Estimated by a model fitted to DFT

| formula | theory | remark | work of separation per unit area [J/m^2] |
|---|---|---|---|
| Cr3C(001)/red lead (100) | estimated r²SCAN+rVV10 | this method failed a lab check: work of separation | 3.68 |
| LiTl(110)/TbZn(110) | estimated r²SCAN+rVV10 | - | 1.84 |
| Zr3AlN(001)/tungsten diphosphide (021) | estimated r²SCAN+rVV10 | - | 3 |
| Fm-3m Pt(100) on Pmc21 AlInN2(100) [wurtzite (11-20)] | estimated r²SCAN+rVV10 | this method failed a lab check: work of separation | 2.97 |
| praseodymium dihydride (110)/CaGa2As2(11-20) | estimated r²SCAN+rVV10 | this method failed a lab check: work of separation | 1.24 |
| I4/m Ga2Te5(100) on Fm-3m CaF2(111) | estimated r²SCAN+rVV10 | - | 0.21 |
| barium zirconate (110)/lead selenide (100) | estimated r²SCAN+rVV10 | - | 0.68 |
| dicobalt silicide (100)/fcc cobalt(110) | estimated r²SCAN+rVV10 | - | 5.01 |